Learned estimates of DFT results for materials that may not exist (not first-principles results)

We ran ML-r²SCAN+rVV10 with HSE06 band edges on monolayer MoS2 on Ni(111) (remark: this method failed a lab check) and found that its electron barrier is 0.77 eV. We ran ML-r²SCAN+rVV10 with HSE06 band edges on monolayer HfSe2 on ZrTe2 (remark: this method failed a lab check) and found that its electron barrier is 0.31 eV. When single-layer PdSe₂ supported on PdTe₂ is calculated with ML-r²SCAN+rVV10 with HSE06 band edges (remark: this method failed a lab check), the electron barrier is 1.00 eV. When monolayer MoSSe (S side down) on Pb(111) is calculated with ML-r²SCAN+rVV10 with HSE06 band edges (remark: this method failed a lab check), the electron barrier is 0.24 eV. When single-layer TiS₃ supported on PdTe₂ is calculated with ML-r²SCAN+rVV10 with HSE06 band edges (remark: this method failed a lab check), the electron barrier is 0.34 eV. We ran ML-r²SCAN+rVV10 with HSE06 band edges on single-layer WSi₂N₄ supported on W(100) (remark: this method failed a lab check) and found that its electron barrier is 0.30 eV. When monolayer TiS3 on Ni(111) is calculated with ML-r²SCAN+rVV10 with HSE06 band edges (remark: this method failed a lab check), the electron barrier is 0.19 eV. We ran ML-r²SCAN+rVV10 with HSE06 band edges on single-layer WS₂ supported on Mo(110) (remark: this method failed a lab check) and found that its electron barrier is 0.75 eV. When single-layer ZrS₃ supported on Al(110) is calculated with ML-r²SCAN+rVV10 with HSE06 band edges (remark: this method failed a lab check), the electron barrier is 0.09 eV. When single-layer ZrSe₃ supported on ZrTe₂ is calculated with ML-r²SCAN+rVV10 with HSE06 band edges (remark: this method failed a lab check), the electron barrier is 0.45 eV. We ran ML-r²SCAN+rVV10 with HSE06 band edges on single-layer PtS₂ supported on Au(111) (remark: this method failed a lab check) and found that its electron barrier is 0.85 eV. We ran ML-r²SCAN+rVV10 with HSE06 band edges on monolayer WSi2N4 on TaN(100) (remark: this method failed a lab check) and found that its electron barrier is 0.09 eV. We ran ML-r²SCAN+rVV10 with HSE06 band edges on single-layer GaTe supported on AuAl₂(111) (remark: this method failed a lab check) and found that its electron barrier is 0.56 eV. When single-layer α-In₂Se₃ (tetrahedral In down) supported on MoSi₂(110) is calculated with ML-r²SCAN+rVV10 with HSE06 band edges (remark: this method failed a lab check), the electron barrier is 0.15 eV. We ran ML-r²SCAN+rVV10 with HSE06 band edges on single-layer GaTe supported on ZrC(100) (remark: this method failed a lab check) and found that its electron barrier is 0.49 eV. We ran ML-r²SCAN+rVV10 with HSE06 band edges on single-layer SnS supported on Ru(101̄0) (remark: this method failed a lab check) and found that its electron barrier is 0.50 eV.